Calculated results with some random noise added

polar orthorhombic HfO2, vacancy-assisted Mg on Hf sites (with V_Hf) with charge -6 | approximate r2SCAN (remark: The guest and the vacancy have formal charges of one sign, so they may repel, and be kept together only by the definition) | kinetic barrier to long-range diffusion (along [0 0 1]): 2.31 eV
cubic In2O3, Mg_In-Mo_In pair | approximate HSE06 | pair binding energy at total charge +1: 0.72 eV
zinc-blende GaAs [F-43m], O on the As sublattice and Cu at a site normally held by Ga side by side | approximate HSE06 | association energy for Cu_Ga(-1) + O_As(+1) → Cu_Ga–O_As(0): 0.83 eV
α-Al2O3 [R-3c], Ti_Al-Y_Al complex | approximate HSE06 | binding energy (positive if they attract) (between neutral defects): 0.25 eV
silicon, In replacing a Si atom paired with S substituting for Si | approximate HSE06 | +1/0 ionization level above the VBM: 1.01 eV